Surrogate-model predictions for real and hypothetical materials (not calculations):

We ran ML-r²SCAN+U on Ba4Ni2O7 in #221 and found that its enthalpy of formation is -2.18 eV per atom.